Properties predicted by machine learning:

ML-r2SCAN meta-GGA run on Pt₃Ni/a-HfSiO₄, with 4.5 interfacial O atoms per nm² (remark: a learned potential made the glass; this method failed a lab check) finished: effective work function = 6.08 eV
ML-r2SCAN meta-GGA run on Rh₂Pd₂Pt (Cmcm) finished: plasma frequency = 5.62 eV
ML-r2SCAN+rVV10 with HSE06 band edges run on R3̄ CaSnF₆(011̄2)/Pm3̄m SrTiO₃(110) heterojunction, coincidence cell 2 finished: valence offset (film less substrate) = -3.90 eV
ML-r2SCAN+rVV10 run on P6₃/mmc MgMoN₂(0001) on an I4₁/amd ScVO₄(101) substrate (remark: this method failed a lab check) finished: work of separation = 2.42 J/m²
ML-HSE06 hybrid DFT run on InCl3·6H2O (R-3c) finished: estimated band gap = 5.72 eV
ML-r2SCAN+rVV10 with HSE06 band edges run on Fm3̄m CaTe(100) with a Pm3̄m NbIr₃(100) overlayer (remark: this method failed a lab check) finished: electron barrier = 0.55 eV
ML-r2SCAN+rVV10 run on RbNa₂Ag₆Sb₃S₁₂ (P3m1) finished: estimated band gap = 0.63 eV
ML-r2SCAN with hybrid band edges run on amorphous Be2Nb2O7 on GaN (remark: a learned potential made the glass; this method failed a lab check) finished: electron barrier = 1.06 eV
ML-r2SCAN+rVV10 run on P2₁3 PtAl(111) on a Fdd2 Ag₂O₃(010) substrate (remark: this method failed a lab check) finished: work of separation = 6.14 J/m²
ML-r2SCAN+U run on TiMn₂Cu₅F₁₈ (P3̄1c) finished: hole mass = 8.7 m_e
ML-r2SCAN+rVV10 run on Ba2OsO2Cl4 (I4/mmm) finished: mean electron effective mass = 5.5 electron masses
ML-r2SCAN+rVV10 with HSE06 band edges run on Fm3̄m LiBr(100) with a Pm3̄m LaSn₃(111) overlayer (remark: this method failed a lab check) finished: electron barrier = 2.52 eV
ML-HSE06 with spin–orbit coupling run on InAlAs (In content 62.5%)/AlP heterojunction on a (110) InP substrate (remark: this method failed a lab check) finished: electron barrier from the first layer into the second = -0.07 eV
ML-DFT (PBEsol) run on Ta2BeRu (Cmcm), (010) surface finished: surface energy = 2.78 J/m²
ML-r2SCAN meta-GGA run on Y(SH)₃ (P6₃/m) finished: mean electron effective mass = 0.88 electron masses
ML-r2SCAN+rVV10 run on P4/mmm FePt(001) on Fd-3m Si(110), fit 3 (remark: this method failed a lab check) finished: work of separation = 3.99 J/m²